an ML model of a dielectric-dependent hybrid + spin-orbit coupling gives the LaAl0.25Sc0.75O3/La0.5Y0.5Al0.5Sc0.5O3 heterojunction on Ba0.5Sr0.5TiO3(001) (remark: this method failed a lab check) a barrier height for electrons going from the first layer to the second layer of 0.17 eV.